# A fitted model's guesses for real and hypothetical materials (not calculations)

We ran ML-r2SCAN+rVV10 on β-Ag8SnSe6 and found that its vibrational free energy at 200 K is -25.5 meV per atom.

We ran ML-r2SCAN+U on As3 Fe1 Hf1 Mg1 O12 (R3c) and found that its electron effective mass along c is 32 m0.

We ran ML-r2SCAN on Pd1 Pt4 Zr1 (Cmcm) and found that its DOS at the Fermi level (SOC included) is 0.597 per eV per atom.

We ran ML-r2SCAN+U shifted to the HSE06 gap on Cr1 K3 O8 P2 (Cmcm) and found that its photon energy at which the direct absorption coefficient reaches 10 μm⁻¹ is 5.67 eV.

We ran ML-r2SCAN on NiNbGe2 (P21/m) and found that its free-carrier plasma energy without interband screening is 2.81 eV.

We ran ML-r2SCAN+rVV10 on Ge1 S4 Sc4 (P-4m2) and found that its 11 component of the elastic stiffness tensor in Voigt notation is 163 GPa.

We ran ML-r2SCAN + spin-orbit coupling on Cr1 Mg1 N4 Sr2 (Pmmn) and found that its linear-in-k valence-band spin-splitting parameter is 0.0000 eV Å.

We ran ML-r2SCAN on Hf17 La2 (R-3m) and found that its reflectivity at the dip wavelength is 53.3 %.